Learned estimates of DFT results (not calculations):

Calculations on Mg12AgIn3 in P4/mmm with ML-r2SCAN meta-GGA yield an interband imaginary permittivity ε″ at 2 eV of 13.